Calculated results with some random noise added

alpha-aluminum oxide (R-3c), zinc–vacancy complex (ZnAl–VO) by approximate hybrid DFT (HSE06) -> pairing energy for EF at midgap (positive if bound) 0.99 eV
zinc(II) oxide (ZnO), gallium–magnesium complex (GaZn–MgZn) by approximate hybrid DFT (HSE06) -> pairing energy for neutral pair from neutral constituents (positive if bound) 0.46 eV